Surrogate-model predictions for materials that may not exist.

Formula; Space group; Theory; Static dielectric constant κ
Ta3Rh3As4; I-43d; ML-r2SCAN; 56.7